formula	space group	case	functional	remark	result
YBaBO4	P21/m	-	ML-r2SCAN	-	hole effective mass m_h* 2.47 mₑ
Y2NbVNi2Ir	I4mm	-	ML-r2SCAN	-	plasma energy ħω_p 2.91 eV
Rb3Mn4CoSn2O12	R-3	-	ML-r2SCAN+U	-	estimated band gap 1.83 eV
Rb3Pt2Br9	P63/mmc	(10-11) surface, from the bulk band edges	ML-r2SCAN+rVV10	-	VBM depth below vacuum 5.94 eV
amorphous La0.7Hf0.3Te1.41N0.16 on 4H-SiC	-	-	ML-r2SCAN with hybrid band edges	a learned potential made the glass; this method failed a lab check	CBO (barrier for electrons) 0.18 eV
MgSe–In0.1875Ga0.8125As0.5Sb0.5 heterointerface grown on InP(110)	-	-	ML-HSE06 + spin-orbit coupling	this method failed a lab check	valence band lineup (MgSe measured from In0.1875Ga0.8125As0.5Sb0.5) -2.33 eV
trigonal Se(10-10)/orthorhombic CaSO4(100) heterostructure	-	-	ML-r2SCAN+rVV10 with HSE06 band edges	-	valence band lineup (Se measured from CaSO4) 3.26 eV
TiSi2(111) [Fddd]/hexagonal CuScO2(10-10)	-	-	ML-r2SCAN+rVV10	this method failed a lab check	work of separation (WoS) 1.02 J/m^2
Al3Os9Mo2	P-3m1	-	ML-r2SCAN	-	compression modulus 309 GPa
AlPd2Ba	R-3m	-	ML-r2SCAN	-	electron-phonon resistivity at 300 K 16.1 micro-ohm cm
NiLaAs2	Cmcm	-	ML-r2SCAN	-	estimated band gap 0.00 eV
Ta2Ga2Cu3BaO12	Pn-3	at T = 300 K	ML-r2SCAN	-	isotope-pure lattice thermal conductivity (LTC) 8.1 W/mK
rhombohedral RbHoSe2(0001)/CsCl-type YbIn(111), fit 3	-	-	ML-r2SCAN+rVV10	this method failed a lab check	work of separation (WoS) 0.31 J/m^2
ScNi2B2	C2	(100) surface	ML-RPBE	-	E_ads of CO (RPBE) -1.57 eV
LaSc0.75Y0.25O3–Ba0.5Sr0.5Zr0.25Ti0.75O3 heterointerface grown on BaSn0.25Ti0.75O3(001)	-	-	an ML model of a dielectric-dependent hybrid + spin-orbit coupling	this method failed a lab check	conduction band lineup (Ba0.5Sr0.5Zr0.25Ti0.75O3 measured from LaSc0.75Y0.25O3) -2.76 eV
ZrRb2Te3	P21/c	-	ML-r2SCAN+rVV10	-	estimated band gap 0.42 eV
BL MgCNSCl(H2O)	-	-	ML-r2SCAN+rVV10	this method failed a lab check	reversible work of separation per unit interface area 0.396 J/m^2
aluminum silicon lanthanum oxide glass (Si/(Al+Si+La) = 0.24, La/(Al+Si+La) = 0.11)	-	-	ML-r2SCAN	a learned potential made the glass	energy of formation -3.16 eV atom⁻¹
Cr3B2	I-4	-	ML-r2SCAN	-	average linear thermal expansion coefficient at 300 K 6.3 ×10⁻⁶ K⁻¹
LiCa2IrSe6	P21/c	-	ML-r2SCAN	-	heat of formation -1.15 eV atom⁻¹
Si(110) covered by Pd2Ga, with segregated Sb	-	-	ML-r2SCAN with HSE06 band edges	this method failed a lab check	n-type SBH 0.44 eV
AlRhMn4	Amm2	-	ML-r2SCAN, quasi-harmonic to first order	-	mean linear thermal expansion coefficient at 300 K from r2SCAN 13.0 ×10⁻⁶ K⁻¹
BaCaGa4Ir2	I4/mmm	neutral Ba vacancy, Ba-rich	ML-r2SCAN	-	ΔE_f 2.57 eV
crystalline Cu3Fe on amorphous Al2O3 with 4.5 O/nm² between them	-	-	ML-r2SCAN	a learned potential made the glass; this method failed a lab check	effective gate work function φ_m,eff 5.63 eV
Hg2CdMg3Te3Se2S	P-1	-	ML-HSE06	-	ion-clamped dielectric constant 6.28
amorphous Sb30Hf33Te37	-	-	ML-r2SCAN+rVV10	a learned potential made the glass	material density 8.19 g/cm3
Na5Mg10Bi4GaTe20	P21	(100) surface	ML-r2SCAN+rVV10	-	surface energy 0.36 J/m^2
Pt9PdNb2(221) surface	P4/mmm	-	ML-RPBE	-	energy of hydrogen adsorption with the revised Perdew–Burke–Ernzerhof (RPBE) functional -0.45 eV
La-Al-O glass (cation ratio La:Al = 67:33)	-	-	ML-r2SCAN with HSE06's shift	a learned potential made the glass; this method failed a lab check	estimated Tauc-plot optical bandgap 5.33 eV
CaAgTeI	P4/nmm	-	ML-HSE06	-	ion-clamped dielectric constant 5.71
Cu3Au(111)/BaO-terminated BaSnO3(001) (cubic perovskite type) interface	-	-	ML-r2SCAN+rVV10 with HSE06 band edges	-	n-type SBH 0.06 eV
Ag3Nb deposited on a-HfSiO4, with 7 interfacial O atoms per nm²	-	-	ML-r2SCAN	a learned potential made the glass	unrelaxed work of separation 1.92 J/m^2